Estimates, from a fitted model

For each compound: ML-estimated bandgap [electron-volts]; ML-estimated formation enthalpy [eV per atom]; ML-estimated bulk modulus [GPa]
Ag2Se4SnSr: 1.23 -0.78 37
K2HgS2H4O2: 2.93 -0.94 19
Ga2Cr2CsF13: 4.19 -3.02 39
YBrO: 5.78 -3.31 43
Cs2Sn2.82Ge0.18Sb2S10: 2.28 -0.67 20
CoLiGeS4: 1.96 -0.74 43
AgBSe2: 2.78 -0.17 69
YZnO3: 3.93 -2.81 160
Sn0.9Si0.1Se: 0.92 -0.44 32
CoSiO: 0.84 -1.34 170
Fe5KTe6As2S7: 0.78 -0.41 32
Li0.1Tl0.9AsSe2: 1.42 -0.27 22
Na2Zn3Se4: 2.84 -0.99 36
SmMg0.8AsZn0.2O: 1.89 -2.22 80
La2K2Bi2S9: 1.66 -1.26 35
SrTmAgTe3: 1.47 -1.32 40